Learned estimates of DFT results for known or invented materials (not calculations)

ML-r2SCAN meta-GGA run on As3P4(010) slab [Fdd2] finished: valence band maximum below the vacuum level = 5.35 eV